Surrogate-model predictions

monoclinic HfO2, rhenium substituting for hafnium paired with selenium on the oxygen site / estimated HSE06 / binding energy of the complex formed via Re_Hf(-2) + Se_O(0) → Re_Hf–Se_O(-2) 1.26 eV